Estimates, from a fitted model

Columns: ML-estimated high-frequency dielectric constant; ML-estimated θ_D [kelvin]; ML-estimated highest phonon frequency [cm⁻¹]; ML-estimated band gap [eV]; ML-estimated bulk modulus B [GPa]
CaCu2S1.9O0.1 = 6.7, 320, 357, 2.5, 79
V2TmRb3O8 = 3.17, 300, 935, 3.6, 48.2
RbAlMo2O8 = 3.11, 310, 1006, 4.1, 29.5
Zn1.1Ga1.55Fe0.25Ge0.1O4 = 3.72, 540, 723, 3.5, 189
Cr2SnO4 = 5.6, 410, 672, 2.1, 129
Ti1.007S1.98Se0.02 = 14.7, 330, 371, 0.73, 45.3
FeSbO3 = 5.0, 400, 701, 1.9, 96
Ba4Si3Pt2O12 = 3.54, 330, 967, 3.1, 97
Al0.7In0.3N = 4.68, 660, 770, 3.7, 178
CsLiCl2 = 2.57, 200, 274, 8.2, 19.3
RhMg2F7 = 2.23, 480, 639, 3.7, 77
monoclinic CrH6Br2O5 (P21/c, No. 14) = 3.30, 270, 3120, 2.4, 20.2
HfMg2GeAs4 = 10.7, 270, 314, 1.1, 60
Ni6Cs4Rb2S9 = 4.95, 190, 429, 1.3, 24.2
Cr0.35Sb1.65Se3 = 15.9, 180, 246, 0.77, 35.3
monoclinic Cl4Sn (P21/c, No. 14) = 2.86, 130, 404, 4.7, 7.6
LuCsH4 = 3.42, 200, 1398, 3.8, 20.4
Ga2Sr3P4 = 8.2, 310, 349, 1.6, 53
Sr7Ge4Mo4O23 = 4.70, 490, 797, 1.1, 160
PbNa4Se4 = 5.3, 180, 232, 1.5, 21.2
ZrSi0.2Se0.8O4 = 3.85, 390, 969, 4.9, 90
RbMgSc3F12 = 2.12, 440, 608, 9.1, 70
KSmTe2 = 6.1, 180, 146, 2.2, 28.6
InO = 5.4, 270, 505, 1.7, 93
Rb2Na3Fe2TeH7 = 3.68, 240, 1362, 1.9, 23.2
NaBC4Sb4 = 7.1, 220, 1579, 1.8, 30.6
Mg0.8Zn0.2O = 3.20, 790, 570, 6.0, 158
GaSb0.42As0.58 = 12.9, 300, 261, 0.79, 67
SnLiI4Cl = 4.65, 120, 308, 1.8, 11.4
Cd0.81Zn0.19O = 5.1, 350, 404, 2.5, 153
Eu2BaO4 = 4.30, 330, 520, 3.6, 110
Al0.64In0.1235Er0.0065Ga0.23N = 4.56, 700, 799, 4.2, 185